Estimated by a model fitted to DFT

1. baddeleyite-type HfO2, O vacancy defect complexed with interstitial Li: ML-HSE06 hybrid DFT (remark: shallow levels aren't counted) transition level above valence band (+3/+1) 3.4 eV
2. 4H-SiC, substitutional Al impurity at the C site complexed with a substitutional O impurity at the C site: surrogate HSE06 hybrid DFT binding energy (positive if they attract) (Al_C(-1) + O_C(+1) → Al_C–O_C(0)) 1.26 eV
3. diamond cubic Si, substitutional Na complexed with substitutional Sb: ML-estimated HSE06 hybrid DFT binding energy (positive if they attract) (between neutral defects) 1.47 eV
4. beta-Ga2O3 (#12), substitutional Fe impurity at the Ga site complexed with interstitial Mn: estimated HSE06 hybrid DFT binding energy (positive if they attract) (Fermi level at mid-gap) 0.2 eV
5. hexagonal GaN, substitutional C impurity at the Ga site complexed with a substitutional Y impurity at the Ga site: ML-predicted HSE06 hybrid DFT binding energy (positive if they attract) (Fermi level at mid-gap) 0.6 eV
6. ordered ferroelectric HfZrO4 (#7), Mn_i diffusion, charge state +3: ML-HSE06 hybrid DFT migration barrier 2.09 eV
7. wurtzite AlN (#186), substitutional Sr impurity at the Al site complexed with interstitial H: ML-HSE06 hybrid DFT binding energy (positive if they attract) (Sr_Al(-1) + H_i(-1) → Sr_Al–H_i(-2)) -0.23 eV
8. alpha-Al2O3, substitutional P impurity at the Al site complexed with interstitial Cu: surrogate HSE06 hybrid DFT (remark: shallow levels aren't counted) transition level above valence band (+3/+1) 4.07 eV